Estimated by a model fitted to DFT

compound, functional, work of separation [J/m²]
NbRu(111) on ThRh₃(100), ML-r2SCAN+rVV10, 5.5
Nb₃Sn(111) on WN(0001), ML-r2SCAN+rVV10, 5.2
Pm-3m YZn(100) on P4/mmm SrNb4O6(001), ML-r2SCAN+rVV10, 2.1
BaSnO₃(110) on B₆P(10-11), ML-r2SCAN+rVV10, 3.3